Task: estimate the ML-r2SCAN+U result for the neutral Al vacancy (V(Al)) in AlAsO4 in P-1, #2 (in the aluminum-rich limit).
Answer: formation energy 14.04 eV

Task: estimate the ML-r2SCAN with HSE06 band edges result for Mo on As's site in FeSi4As4 in P1 (remark: further charges may be stable).
Answer: transition level above valence band (+1/0) 0.66 eV

Q: What does ML-r2SCAN+rVV10 give for amorphous CaSiHfOx (Ca:Si:Hf = 38:33:29) (remark: a learned potential made the glass)?
A: The formation energy is -3.37 eV/atom.

Task: estimate the ML-DFT (r2SCAN) result for the (101) surface of HfY in P4/mmm.
Answer: surface energy 1.25 J/m²